A fitted model's guesses for real and hypothetical materials (not simulated directly):

Cmcm LaRh(111) on P4/nmm BiOI(001); ML-r2SCAN+rVV10 with HSE06 band edges (remark: this method failed a lab check); barrier height ΦBn -0.54 eV
rhombohedral Ni₃Se₂(101̄1) on top of monoclinic HfO₂(111); ML-r2SCAN+rVV10 with HSE06 band edges (remark: this method failed a lab check); barrier height ΦBn 2.07 eV
Fm-3m Ag(110) on P43212 ZnP2(001); ML-r2SCAN+rVV10 with HSE06 band edges (remark: this method failed a lab check); barrier height ΦBn 0.97 eV
hexagonal AuSn(101̄0) on top of hexagonal InN(0001)A; ML-r2SCAN+rVV10 with HSE06 band edges (remark: this method failed a lab check); barrier height ΦBn -0.67 eV
cubic FeCo(110) on top of chalcopyrite CuInTe₂(110), fit 2; ML-r2SCAN+rVV10 with HSE06 band edges (remark: this method failed a lab check); barrier height ΦBn 0.09 eV
orthorhombic YGe₃(001) on top of tetragonal LiOH(001); ML-r2SCAN+rVV10 with HSE06 band edges (remark: this method failed a lab check); barrier height ΦBn 2.05 eV
Im-3m Ta(110) on Fdd2 Au2O3(100); ML-r2SCAN+rVV10 with HSE06 band edges (remark: this method failed a lab check); barrier height ΦBn 1.16 eV
bcc Nb(110) on top of orthorhombic Ag₂O₃(010); ML-r2SCAN+rVV10 with HSE06 band edges (remark: this method failed a lab check); barrier height ΦBn 0.35 eV
cubic RuAl(100) on top of orthorhombic OsAs₂(101); ML-r2SCAN+rVV10 with HSE06 band edges (remark: this method failed a lab check); barrier height ΦBn 0.61 eV
cubic ScS(100) on top of tetragonal TlAlF₄(001); ML-r2SCAN+rVV10 with HSE06 band edges (remark: this method failed a lab check); barrier height ΦBn 0.90 eV
Pm-3m TmTl(100) on P-4m2 HgCdTe2(001) [zincblende (100)]; ML-r2SCAN+rVV10 with HSE06 band edges (remark: this method failed a lab check; 4f levels left out); barrier height ΦBn -0.39 eV
hexagonal Nb₃Te₄(112̄0) on top of monoclinic V₂O₅(001); ML-r2SCAN+rVV10 with HSE06 band edges (remark: this method failed a lab check); barrier height ΦBn 0.32 eV
tetragonal MoSi₂(001) on top of hexagonal SrCuAs(112̄0), fit 3; ML-r2SCAN+rVV10 with HSE06 band edges (remark: this method failed a lab check); barrier height ΦBn 0.40 eV
hexagonal LiPd(101̄1) on top of cubic NaCl(100); ML-r2SCAN+rVV10 with HSE06 band edges (remark: this method failed a lab check); barrier height ΦBn 1.56 eV
TiSi₂(010) (Cmcm) on top of chalcopyrite-type CuPN₂(100), fit 2; ML-r2SCAN+rVV10 with HSE06 band edges (remark: this method failed a lab check); barrier height ΦBn 2.07 eV
rhombohedral LiPb(011̄2) on top of orthorhombic ZnSiN₂(010); ML-r2SCAN+rVV10 with HSE06 band edges (remark: this method failed a lab check); barrier height ΦBn 2.31 eV
tetragonal MoO₂(001) on top of CdS(100) (Fm3̄m), fit 2; ML-r2SCAN+rVV10 with HSE06 band edges (remark: this method failed a lab check); barrier height ΦBn -0.31 eV
I41md TaP(101) on C2/c SrAl4O7(001); ML-r2SCAN+rVV10 with HSE06 band edges (remark: this method failed a lab check); barrier height ΦBn 1.77 eV
cubic CoGa(110) on top of Cs₂Se(110) (Fm3̄m); ML-r2SCAN+rVV10 with HSE06 band edges (remark: this method failed a lab check); barrier height ΦBn 0.87 eV
cubic YMg(100) on top of cubic CaS(100); ML-r2SCAN+rVV10 with HSE06 band edges (remark: this method failed a lab check); barrier height ΦBn 0.23 eV
B2 PrMg(110) on top of rhombohedral KLaTe₂(0001); ML-r2SCAN+rVV10 with HSE06 band edges (remark: this method failed a lab check; 4f levels left out); barrier height ΦBn 0.98 eV
WC-type MoP(0001) on top of cubic ZnS(110); ML-r2SCAN+rVV10 with HSE06 band edges (remark: this method failed a lab check); barrier height ΦBn 1.15 eV
cubic RuAl(100) on top of cubic AlP(110); ML-r2SCAN+rVV10 with HSE06 band edges (remark: this method failed a lab check); barrier height ΦBn 0.87 eV
Pm-3m PrCd(100) on Fd-3m Si(100); ML-r2SCAN+rVV10 with HSE06 band edges (remark: this method failed a lab check; 4f levels left out); barrier height ΦBn 0.40 eV
rhombohedral Bi(011̄2) on top of cubic PbS(111); ML-r2SCAN+rVV10 with HSE06 band edges (remark: this method failed a lab check); barrier height ΦBn 0.22 eV
tetragonal Ni₃P(110) on top of tetragonal AgGaSe₂(101); ML-r2SCAN+rVV10 with HSE06 band edges (remark: this method failed a lab check); barrier height ΦBn 0.51 eV
Pnnm Pd2B(101) on P63/mmc WS2(0001); ML-r2SCAN+rVV10 with HSE06 band edges (remark: this method failed a lab check); barrier height ΦBn 0.70 eV
hexagonal PtSn(101̄0) on top of tetragonal BaS₃(001); ML-r2SCAN+rVV10 with HSE06 band edges (remark: this method failed a lab check); barrier height ΦBn 0.73 eV
tetragonal ZrSiS(001) on top of cubic C(111), fit 2; ML-r2SCAN+rVV10 with HSE06 band edges (remark: this method failed a lab check); barrier height ΦBn 3.81 eV
tetragonal VNi₃(001) on top of cubic Xe(100); ML-r2SCAN+rVV10 with HSE06 band edges (remark: this method failed a lab check); barrier height ΦBn 2.54 eV
orthorhombic NiGe(001) on top of orthorhombic Si₂CN₄(100); ML-r2SCAN+rVV10 with HSE06 band edges (remark: this method failed a lab check); barrier height ΦBn 3.39 eV
Pmmn RuB2(001) on P-4m2 AlInP2(112) [zincblende (110)]; ML-r2SCAN+rVV10 with HSE06 band edges (remark: this method failed a lab check); barrier height ΦBn 1.18 eV